Crystal  Symmetry  Case  Method  Result
LiAlSi2N4  Pc  -  ML-r2SCAN+rVV10  formation energy -1.47 eV/atom
hexagonal samarium titanium nitride (SmTiN₄)  P6/mmm, No. 191  (101̄1) surface  ML-r2SCAN  work function 3.76 eV
Y₂In in contact with Ga₂AsSb(110)  -  -  ML-r2SCAN  interface energy -1.49 J/m²
hexagonal Sr₃(BO₃)P  P6₃/mmc, No. 194  -  ML-r2SCAN+rVV10 and HSE06  electronic permittivity 4.29